These calculated values have been blurred a little, so none is exact

| Formula | Symmetry | Case | Theory | Remark | Result |
|---|---|---|---|---|---|
| m-hafnium(IV) oxide | - | F_O-Sc_Hf | approximate HSE | - | trap level Et − Ev (0/-1) 5.21 eV |
| tetragonal rutile tin(IV) oxide | - | In_Sn-Sb_Sn | approximate HSE | - | E_bind (positive = bound) for Fermi level in the middle of the gap 0.73 eV |
| α-gallium mononitride | - | C_Ga-Li_Ga | approximate HSE | - | E_bind (positive = bound) for (C_Ga-Li_Ga)[+1] from C_Ga[+1] + Li_Ga[0] 1.18 eV |
| B3 aluminium arsenide | - | Te_As-V_As | approximate HSE | Te_As–v_As can rearrange into a lower defect | E_bind (positive = bound) for neutral pair from neutral constituents 1.53 eV |
| α-quartz SiO2 | P3221 | Ge on Si's site next to interstitial O | approximate HSE | - | E_bind (positive = bound) for (Ge_Si-O_i)[+2] from Ge_Si[0] + O_i[+1] + h⁺ 1.08 eV |
| wurtzite aluminium nitride | - | vacancy-mediated Si diffusion on the Al sublattice, 2- charge state | approximate r²SCAN | - | migration barrier in the (0 0 1) plane 2.95 eV |
| ordered ferroelectric hafnium zirconate | - | diffusion of interstitial F, 1- charge state | approximate r²SCAN | - | migration barrier height along [0 0 1] 1.13 eV |
| HfSiO4 | I41/amd | F migration by the interstitial mechanism, zircon-type, charge -1 | approximate r²SCAN | - | migration barrier height along [0 0 1] 0.24 eV |
| β-gallium sesquioxide | C2/m | C_O-Mg_Ga | approximate HSE | C_O–Mg_Ga(+5) has rearranged away from the named sites; C_O–Mg_Ga(+5) may not be converged; the host may rearrange around C_O–Mg_Ga(+5); C_O(+5) may not be converged | E_bind (positive = bound) for (C_O-Mg_Ga)[+5] from C_O[+5] + Mg_Ga[0] 4.14 eV |
| monoclinic zirconium(IV) oxide | P2_1/c | Al_Zr-Hf_Zr | approximate HSE | - | E_bind (positive = bound) for (Al_Zr-Hf_Zr)[-1] from Al_Zr[-1] + Hf_Zr[0] -0.08 eV |
| wurtzite zinc monoxide | P6_3mc | Cu_Zn-Si_Zn | approximate HSE | - | E_bind (positive = bound) for Fermi level at the conduction band minimum 1.05 eV |
| 4H-carborundum | - | diffusion of interstitial Li, 1+ charge state | approximate r²SCAN | - | migration barrier in the (0 0 1) plane 2.02 eV |
| bcc molybdenum | - | vacancy-mediated In diffusion on the Mo sublattice | approximate r²SCAN | - | energy barrier for three-dimensional migration 2.03 eV |
| wurtzite beryllium monoxide | - | Li_Be-V_O | approximate HSE | Li_Be–v_O(-3) is lower with its parts further apart | trap level Et − Ev (-1/-3) 9.21 eV |
| α-quartz germanium(IV) oxide | P3_121 | Hf_Ge-Y_Ge | approximate HSE | Hf_Ge–Y_Ge(-1) is lower with its parts further apart; Y_Ge can rearrange into a lower defect | E_bind (positive = bound) for Fermi level at the conduction band minimum -0.02 eV |
| diamond-cubic elemental silicon | - | diffusion of interstitial Al, 1+ charge state | approximate r²SCAN | - | energy barrier for migration in at least the [1 0 -1] direction 1.58 eV |
| α-Al2O3 | R-3c | interstitial O next to interstitial O | approximate HSE | - | trap level Et − Ev (0/-2) 4.2 eV |
| beta-trisilicon tetranitride | P6_3/m | Mg_Si-H_i | approximate HSE | - | trap level Et − Ev (0/-1) 0.31 eV |
| ordered crystalline indium gallium zinc oxide | - | diffusion of interstitial Si, 4+ charge state | approximate r²SCAN | In r2SCAN a form with the displaced host atom further from the guest, or the host further rearranged, lies up to 0.4 eV below the lowest compact form | migration barrier height along [0 1 0] 1.76 eV |
| diamond (carbon) | - | Al_C-Mg_C | approximate HSE | - | trap level Et − Ev (+1/0) 1.02 eV |
| tetragonal strontium titanium trioxide | - | diffusion of interstitial Cr, 2+ charge state, unpaired electrons: 4 | approximate HSE | The search reached its limit of time before it had tried every likely hop, so a lower path is likelier than usual; The lowest form's or the saddle's largest moves, in the smaller cell and then in HSE06, add up to over 0.8 Å, so HSE06's value is less sure | energy barrier for three-dimensional migration 2.38 eV |
| A-type lanthanum sesquioxide | - | F_O-O_i | approximate HSE | the host may rearrange around F_O–O_i(+1) | E_bind (positive = bound) for (F_O-O_i)[+1] from F_O[+1] + O_i[0] -0.14 eV |
| zincblende SiGe | - | C_Si-P_Si, an ordered alloy | approximate HSE | C_Si–P_Si(+1) can rearrange into a lower defect; C_Si(0) can rearrange into a lower defect; P_Si(+1) can rearrange into a lower defect | E_bind (positive = bound) for neutral pair from neutral constituents 0.05 eV |
| MgO | Fm-3m | F on O's site next to Sc on Mg's site | approximate HSE | - | E_bind (positive = bound) for (F_O-Sc_Mg)[0] from F_O[+1] + Sc_Mg[0] + e⁻ 0.5 eV |